Estimates, from a fitted model

# ML-estimated Debye temperature [K]
Ti0.36Ta0.43V0.2079Ni0.0021C is 680
YbY3Al12 is 440
SmCu4Nb8 (I4/mmm) is 290
Ca0.9Sr0.1Pd3P is 240
TaTiRh2 is 270
V0.9Nb0.1 is 360
BaSb2Pd2 is 220
LiAlC4Cl12 is 170
GdZn0.99Ga0.01 is 230
Ga2PSe8As is 190
CdS0.05Se0.95 is 180
Cs3CrV2O8 is 280
FePd2Se2 is 220
Ga(AgTe)3 is 140
Cr0.2Fe1.8As (P-62m) is 330
LuV6Ge6 is 500
La6Dy5P2 is 180
FeAl2 is 600
Mo5Pb3 is 250
WH12C4O is 270
Li7Bi3 is 220
GdSi2Ru is 360
MgAg2SnSe4 is 180
LiB0.04Yb0.96F4 (I41/a) is 380